# Values estimated by a neural network (not first-principles results)

Calculations on the (001) surface of AuSnTe4 (space group P2/m) with ML-r2SCAN+rVV10 yield a WF of 5.03 eV.

With ML-r2SCAN+rVV10 with HSE06 band edges, we obtain for P-6m2 WN(0001) on Pnma LaScO3(100) (remark: this method failed a lab check) a Schottky barrier to the conduction band of 1.86 eV.

Calculations on a neutral missing Pt atom in CaLaPt (space group F4̄3m) (Pt-rich) with ML-r2SCAN yield an energy of formation of 3.06 eV.

Calculations on the (011̄1) surface of Al₂S (space group P3̄m1) with ML-r2SCAN yield a WF of 4.00 eV.

With ML-r2SCAN+rVV10, we obtain for WC(112̄0)/LaGa₂(101̄2) (remark: this method failed a lab check) a work of separation (WoS) of 3.16 J m-2.

With ML-r2SCAN, we obtain for Y₅Sc₃Ti₉Nb₃Ir₁₂ (space group I4/mmm) a K0 of 150 GPa.

Calculations on Na₃Y₃NpS₈ (space group R3̄m) with ML-HSE06 yield a predicted band gap of 2.77 eV.

With ML-r2SCAN, we obtain for the (1 0 1) surface of SrNi₄As₃ (space group P4/mmm) a surface energy per unit area of 0.82 J m-2.

With ML-r2SCAN, we obtain for a Pd₂Ga contact on AlGaN₂(0001̄) an energy per unit interface area of 2.20 J m-2.

Calculations on Li₃Be₆N₅ (space group P6₃/mmc) with ML-r2SCAN yield a conduction-band effective mass of 0.60 mₑ.

With ML-r2SCAN+rVV10 with HSE06 band edges, we obtain for Im-3m Nb(110) on C2 BaTi2O5(10-1) (remark: this method failed a lab check) a Schottky barrier to the conduction band of 0.23 eV.

Calculations on the (1 0 2̄) surface of C₆H₈N₂O (space group P2₁/c) (from the bulk band edges) with ML-HSE06 yield an ionization potential of 5.82 eV.

With ML-r2SCAN, we obtain for europium phosphate (space group I4₁/amd) a conduction-band effective mass of 18.1 mₑ.

With ML-HSE06, we obtain for non-crystalline S₀.₅₈As₀.₃Te₀.₁₂ (remark: a learned potential made the glass) a predicted energy gap excluding band tails of 2.24 eV.

Calculations on Na3AcCeNp2Se7S (space group C2/m) with ML-HSE06 yield a predicted band gap of 1.60 eV.

Calculations on a neutral missing Al atom in Al₄Ge₃O₁₂ (space group C2/m) (Al-rich) with ML-r2SCAN yield an energy of formation of 12.99 eV.

With an ML model of the study of a defect (r2SCAN+rVV10, against HSE06's band edges), we obtain for Ni replacing Cu in Cu₂InAlTe₄ (space group I4̄) (remark: further charges may be stable) a ΔHf of the defect at EF = E_VBM + Eg/2 in its most favorable growth limit of 0.68 eV.

Calculations on hexagonal C(0001)/Bi₂MgO₆(101) with ML-r2SCAN+rVV10 (remark: this method failed a lab check) yield a work of separation (WoS) of 0.51 J m-2.

With an ML model of the study of adsorption in HSE06 (starting from r2SCAN's structures), we obtain for the (110) surface of CaTe (space group F-43m) a HSE06 ΔE_ads(H) of 1.47 eV.

With ML-r2SCAN, we obtain for a VNi₃ contact on CdS(0001) an energy per unit interface area of 0.78 J m-2.

With ML-r2SCAN, we obtain for Ca₃As₂O₆ (space group P1̄) a K0 of 57 GPa.

With ML-r2SCAN+rVV10, we obtain for C₁₆H₁₆I₂O₁₀Zn (space group P1) a ΔHf of -0.47 eV atom⁻¹.

Calculations on the (211) surface of SmPt3S4 (space group Pm-3n) with ML-r2SCAN yield a surface energy per unit area of 0.74 J m-2.

Calculations on iron(II) fluoride (space group P4₂/mnm) with ML-r2SCAN+U and HSE06 yield a static relative permittivity of 6.51.

With ML-r2SCAN+rVV10, we obtain for Y₆SnAs₂Se₃ (space group C2/m) a ΔHf of -1.82 eV atom⁻¹.

Calculations on migration of the Ni vacancy in YNi (space group Cmcm) (path: the easiest) with ML-r2SCAN on a learned potential's paths yield a diffusion barrier of 0.80 eV.

With ML-r2SCAN, we obtain for Ba₃V₄Ag₃ (space group R3m) a K0 of 31.8 GPa.

Calculations on amorphous Si53Fe47 at 2.426 g/cm³ with ML-r2SCAN+rVV10 (remark: a learned potential made the glass) yield an E of 188 GPa.

Calculations on a neutral N vacancy in SrZn5N4 (space group I-4) (N-rich) with ML-r2SCAN yield an energy of formation of 0.94 eV.

Calculations on LaPb₃Bi (space group I4mm) with ML-r2SCAN+rVV10 yield a modulus of elasticity in shear of 11.9 GPa.

With ML-r2SCAN, we obtain for the (001) surface of ScAg4Zn5 (space group P4/mmm) a surface energy per unit area of 1.04 J m-2.

Calculations on Rb₃Cd₂F₇ (space group I4/mmm) with ML-HSE06 yield an ε∞ of 2.14.